Estimates, from a fitted model

Sb1 Se3 Tl3 has a room-temperature ML-estimated elastic stiffness constant C11 of 33.0 GPa.

This thesis concerns Br1 N1 O1, which has an ML-estimated band gap E_g of 2.79 eV.

Quick answer: Ti0.2Sn0.8O2 has a room-temperature ML-estimated band gap of 3.51 electron volts.

Mg2SbN3 (P63mc) — ML-estimated bandgap: 2.62 eV

Pb0.7Ba0.3Cl2 features an ML-estimated smallest direct gap of 5.05 eV.

Slide 4: Li3 Ni3 Sb4 (I-43d, cubic) at a glance
ML-estimated total thermal conductivity: 12.2 W/(m K)

Cs2 Li1 Nb1 Te4: ML-estimated bandgap = 1.38 eV

The ML-estimated Debye temperature shown by Cr0.02Sb1.98Te3 [R-3m, rhombohedral] is 200 K.

The ML-estimated Debye temperature θ_D of ErMgAu, for what it's worth, is 178 kelvin.

ZnH16C4N8Cl2O4's ML-estimated direct gap E_g^d is 6.4 eV.

HfBr2.7Cl0.4 (RT): ML-estimated melting temperature = 901 kelvins

Keep in mind that the ML-estimated band gap of Nb2TlAuO10 is 2.63 electron volts.